Estimates for ideal, clean interfaces

Cr₃Si (111) covered by NiSi₂ (111) / ML-r2SCAN+rVV10 / work of separation 4.82 J/m^2
LaAsTe (001) covered by Cu (111) / ML-r2SCAN+rVV10 (remark: this method failed a lab check: work of separation) / work of separation 1.55 J/m^2
Fm-3m PrH2(111) on I41md TaP(001) / ML-r2SCAN+rVV10 / work of separation 2.89 J/m^2
V₂MoO₈ (010) covered by Y₃Ge₅ (010) / ML-r2SCAN+rVV10 (remark: this method failed a lab check: work of separation) / work of separation 2.23 J/m^2
P63/mmc ScTe(10-13) on Pm-3m FeCo(110) / ML-r2SCAN+rVV10 / work of separation 2.68 J/m^2
SrS₂ (100) covered by ThNi₂ (10-10) / ML-r2SCAN+rVV10 (remark: this method failed a lab check: work of separation) / work of separation 3.06 J/m^2
Zr₂Ni (110) covered by PmPo (100) / ML-r2SCAN+rVV10 / work of separation 2.12 J/m^2
ThP (100) covered by Li (111) / ML-r2SCAN+rVV10 / work of separation 1.12 J/m^2
CuTe (001) covered by A15 W (110) / ML-r2SCAN+rVV10 / work of separation 2.07 J/m^2
Immm V3B4(001) on P4/nmm BaHCl(001) / ML-r2SCAN+rVV10 (remark: this method failed a lab check: work of separation) / work of separation 0.69 J/m^2
YCo₅ (11-21) covered by Cu₆Sn₅ (001) / ML-r2SCAN+rVV10 / work of separation 3.1 J/m^2
Cu₃Au (111) covered by CoPt (100) / ML-r2SCAN+rVV10 / work of separation 3.24 J/m^2
Cmc21 Al4CO4(010) on R-3m Ba2NF(10-14) / ML-r2SCAN+rVV10 / work of separation 0.49 J/m^2
LiOH (001) covered by Ni₃Si (111) / ML-r2SCAN+rVV10 (remark: this method failed a lab check: work of separation) / work of separation 0.36 J/m^2
Fm-3m InTe(111) on P63/mmc Ta2GaC(0001) / ML-r2SCAN+rVV10 / work of separation 2.54 J/m^2
TlF (001) covered by Mo₂C (101) / ML-r2SCAN+rVV10 (remark: this method failed a lab check: work of separation) / work of separation 1.4 J/m^2
Cr₃C₂ (001) covered by TaAs (103) / ML-r2SCAN+rVV10 / work of separation 3.23 J/m^2
HfS₂ (0001) covered by PdHg (110) / ML-r2SCAN+rVV10 (remark: this method failed a lab check: work of separation) / work of separation 0.49 J/m^2
LiC (011) covered by Pt (100) / ML-r2SCAN+rVV10 (remark: this method failed a lab check: work of separation) / work of separation 2.39 J/m^2
CdTe (110) covered by CuGaSe₂ (110) / ML-r2SCAN+rVV10 / work of separation 0.24 J/m^2
NiGe (001) covered by TaP (001) / ML-r2SCAN+rVV10 / work of separation 4.11 J/m^2
BiI₃ (0001) covered by YI₃ (0001) / ML-r2SCAN+rVV10 / work of separation 0.2 J/m^2
LuIr₂ (110) covered by BaAg₅ (11-21) / ML-r2SCAN+rVV10 / work of separation 2.59 J/m^2
LaB₆ (111) covered by TbZn (100) / ML-r2SCAN+rVV10 / work of separation 2.42 J/m^2
SrGa₄ (103) covered by Zr₂Si (101) / ML-r2SCAN+rVV10 / work of separation 2.32 J/m^2
PaIr₃ (100) covered by ScPt₃ (111) / ML-r2SCAN+rVV10 / work of separation 4.15 J/m^2
Sb₂S₃ (101) covered by Pt₃Si (10-1) / ML-r2SCAN+rVV10 (remark: this method failed a lab check: work of separation) / work of separation 1.12 J/m^2
CaAgP (10-10) covered by InSe (0001) [P-6m2] / ML-r2SCAN+rVV10 / work of separation 0.66 J/m^2
P-31m Ta2N(0001) on Pm-3m SrTiO3(100) / ML-r2SCAN+rVV10 (remark: this method failed a lab check: work of separation) / work of separation 3.45 J/m^2
Gd₂BiO₂ (001) covered by YSe (100) / ML-r2SCAN+rVV10 / work of separation 1.89 J/m^2
hexagonal NbN (10-10) covered by BaNb₄O₆ (001) / ML-r2SCAN+rVV10 / work of separation 2.29 J/m^2
Zr₃O (10-11) covered by Hf₃Si₂ (110) / ML-r2SCAN+rVV10 / work of separation 3.5 J/m^2